Calculated results with some random noise added

Crystal, Symmetry, Case, Functional, Result
BN, F-43m, nearest-neighbour configuration of one Mg atom in place of a host B atom and the Mg_B substitutional defect, approximate HSE06, binding energy (positive if they attract) (Mg_B(-1) + Mg_B(0) → Mg_B–Mg_B(-1)) 0.17 eV
CuAu-type InGaAs2, -, "complex of Zn substituting for Ga and Sn on the In sublattice at nearest-neighbour separation, an ordered alloy", approximate HSE06, charge-neutral pair binding energy 1.06 eV